Surrogate-model predictions

| formula | theory | remark | result |
|---|---|---|---|
| HfMo2(110)/tetragonal MoO2(100) interface | surrogate r2SCAN+rVV10 | - | work of separation per unit area 3.64 J m⁻² |
| Cu(100)/Bi(0001) interface | surrogate r2SCAN+rVV10 | - | work of separation per unit area 1.21 J m⁻² |
| FePd(101)/IrGe4(0001) interface | surrogate r2SCAN+rVV10 | - | work of separation per unit area 2.72 J m⁻² |
| P63/mmc GaS(0001) on P21/m TiS3(10-1) | surrogate r2SCAN+rVV10 | - | work of separation per unit area 0.29 J m⁻² |
| CuAu(101)/MgSiN2(100) stack | surrogate r2SCAN+rVV10 | this method failed its lab check | interface separation energy 1.62 J m⁻² |
| YCu5(0001)/Ti2GaN(0001) interface | surrogate r2SCAN+rVV10 | - | work of separation per unit area 4.37 J m⁻² |
| Fm-3m Rh(100) on I4/mcm Zr2Ni(110) | surrogate r2SCAN+rVV10 | - | work of separation per unit area 5.62 J m⁻² |
| P63/mmc K3As(0001) on Cm ScAl3N4(010) [wurtzite (11-20)] | surrogate r2SCAN+rVV10 | - | work of separation per unit area 0.79 J m⁻² |
| Pm-3m BaSnO3(100) on Fm-3m HgF2(110) | surrogate r2SCAN+rVV10 | - | work of separation per unit area 1.47 J m⁻² |
| I4/mmm Gd2BiO2(001) on Pm-3m SrTl(110) | surrogate r2SCAN+rVV10 | - | work of separation per unit area 1.89 J m⁻² |
| Pnma GeSe(100) on R-3m Al4C3(0001) | surrogate r2SCAN+rVV10 | - | work of separation per unit area 0.58 J m⁻² |
| SiTe2(0001)/Sr2SnS4(100) interface | surrogate r2SCAN+rVV10 | this method failed a lab check: work of separation | work of separation per unit area 0.27 J m⁻² |